At the ML-PBE0 level, CaMgGaNbO$_6$ (space group F$\bar{4}$3m, No. 216) (remark: without LO-TO splitting) shows a top zone-centre optical mode of 849 cm⁻¹.
According to ML-DFT-HSE06, Ba$_2$MgAs$_2$ (space group Ibam, No. 72) has a high-frequency relative permittivity of 7.76.
According to ML-DFT-r2SCAN, the (311) surface of Zn3CrN4 (space group P-43m) (from the bulk band edges) has a valence band maximum below the vacuum level of 5.30 eV.
According to ML-r2SCAN+rVV10, Dy2Sc4Te9 (space group R3) has an average linear thermal expansivity at room temperature of 9.9 10⁻⁶/K.